| Formula | Space group | Theory | m* of holes parallel to the (001) plane [m0] |
|---|---|---|---|
| tetragonal GaTiF6 | I4/mmm | ML-r2SCAN+U | 10 |
| hexagonal LiAl2Zn2P3 | P63/mmc | ML-r2SCAN | 0.6 |
| trigonal Sc2In4O9 | P-3c1 | ML-r2SCAN | 2.9 |
| RbLi2AcSb2 | P-3m1 | ML-r2SCAN+rVV10 | 0.6 |
| rhombohedral RbGdSeTe | R3m | ML-r2SCAN+rVV10 | 0.5 |
| hexagonal In3Ta3O6(PO3)2 | P-62m | ML-r2SCAN | 4 |
| rhombohedral Na2GePbCl6 | R3 | ML-r2SCAN+rVV10 | 1.3 |
| PtSnO4 | I41/a | ML-r2SCAN | 4 |